Surrogate-model predictions

According to estimated r2SCAN+rVV10, a hexagonal rhenium(10-10)/orthorhombic yttrium fluoride (010) stack (remark: this method failed a lab check: work of separation) has an ideal work of separation of 0.49 J m-2.

According to estimated r2SCAN+rVV10, P63/mmc NiAs(10-11) on Fm-3m K2PtCl6(111) (remark: this method failed a lab check: work of separation) has an ideal work of separation of 0.9 J m-2.

According to estimated r2SCAN+rVV10, Fm-3m YSb(100) on P63/mmc MoSe2(0001) (remark: this method failed a lab check: work of separation) has an ideal work of separation of 0.34 J m-2.

According to estimated r2SCAN+rVV10, a cubic gold(111)/tetragonal copper aluminum ditelluride (001) stack (remark: this method failed a lab check: work of separation) has an ideal work of separation of 1.05 J m-2.

According to estimated r2SCAN+rVV10, a cubic dysprosium dihydride (110)/tetragonal magnesium hydride (110) stack (remark: this method failed a lab check: work of separation) has an ideal work of separation of 0.97 J m-2.

At the estimated r2SCAN+rVV10 level, Pm-3m YPt3(100) on Cmcm InBr(010) (remark: this method failed a lab check: work of separation) shows an ideal work of separation of 1.76 J m-2.

At the estimated r2SCAN+rVV10 level, an orthorhombic Pd3Te2(021)/tetragonal tantalum arsenide (103) stack shows an ideal work of separation of 1.76 J m-2.

At the estimated r2SCAN+rVV10 level, Cmcm ScSi(111) on Fm-3m InTe(110) shows an ideal work of separation of 1.31 J m-2.

At the estimated r2SCAN+rVV10 level, V(110) on C-ended WC(0001) (tungsten carbide structure) (remark: this method has passed no lab check, and failed one on pairs that react) shows an ideal work of separation of 9.37 J m-2.

According to estimated r2SCAN+rVV10, a trigonal SrZn2As2(0001)/trigonal BaMg2Bi2(0001) stack has an ideal work of separation of 0.93 J m-2.

At the estimated r2SCAN+rVV10 level, a hexagonal scandium diboride (0001)/hexagonal niobium digermanide (0001) stack shows an ideal work of separation of 4.1 J m-2.

At the estimated r2SCAN+rVV10 level, a cubic calcium(100)/hexagonal CaIn2P2(10-12) stack (remark: this method failed a lab check: work of separation) shows an ideal work of separation of 2.15 J m-2.

According to estimated r2SCAN+rVV10, Tl(0001) on CaSnO3(001) (orthorhombic perovskite structure) (remark: this method failed a lab check: a work of adhesion's change between two substrates) has an ideal work of separation of 0.77 J m-2.

According to estimated r2SCAN+rVV10, a cubic cadmium sulfide (110)/cubic SnF3(100) stack has an ideal work of separation of 0.55 J m-2.

At the estimated r2SCAN+rVV10 level, a cubic LiTl(110)/hexagonal InGaO3(0001) stack (remark: this method failed a lab check: work of separation) shows an ideal work of separation of 1.58 J m-2.

According to estimated r2SCAN+rVV10, a cubic iron(110)/rhombohedral copper indium oxide (01-12) stack (remark: this method failed a lab check: work of separation) has an ideal work of separation of 2.15 J m-2.